Approximate values from a learned model for materials that may not exist:

Q: What does ML-r2SCAN+U give for Rb2FeLaO4 (P-3m1)?
A: The hydrostatic bulk modulus is 65 GPa.

Task: estimate the ML-r²SCAN result for W$_{6}$RuC$_{7}$ (tungsten ruthenium carbide) (#194).
Answer: unscreened plasma energy of free electrons 3.42 eV